Approximate values: calculated results with some random noise added.

The approximate r²SCAN value of the upper limit on E$_{mig}$ for 3D diffusion for antimony diffusing interstitially in hexagonal lanthana (P-3m1, q=+5) is 3.05 eV.
The predicted upper limit on E$_{mig}$ for 3D diffusion for carbon diffusing interstitially in monoclinic zirconium dioxide (P2$_1$/c, q=-2), using approximate r²SCAN, is 2.16 eV.
When platinum diffusing interstitially in rutile tin dioxide (P4$_2$/mnm, q=+2) is treated with approximate r²SCAN, the upper limit on E$_{mig}$ for 3D diffusion is 1.71 eV.
Next is zirconium diffusing interstitially in rhombohedral yttrium oxyfluoride (R-3m, q=+4) (remark: In r2SCAN the search met a form with two or more host atoms on other elements' sites, 3.4 eV under the path's top; The lowest form's or the saddle's largest moves, in the smaller cell and then in HSE06, add up to over 0.8 Å, so HSE06's value is less sure), where approximate r²SCAN puts the upper limit on E$_{mig}$ for 3D diffusion at 5.2 eV.
